crystal  symmetry  case  method  remark  result
K2ZnMnF6  Fm-3m  -  ML-r²SCAN+U  -  hole mass 1.98 m_e
Sr3AlSb3  Cmce  Co on the Al site (Co_Al), Δμ at the growth limit of lowest defect ΔHf  ML-r²SCAN+rVV10 with HSE06 band edges  further charges may be stable  formation energy with Fermi level in mid gap 1.06 eV